Crystal	Symmetry	Functional	Refractive index n (λ = 589 nm)
CsRh2F7	C2/c	ML-r2SCAN shifted to the HSE06 gap	1.82
cadmium orthovanadate	Cmce	ML-r2SCAN shifted to the HSE06 gap	2.14
MgAl2Se4	Pnma	ML-r2SCAN+rVV10 shifted to the HSE06 gap	2.55
CaCo2O4	Pmmn	ML-r2SCAN shifted to the HSE06 gap	2.28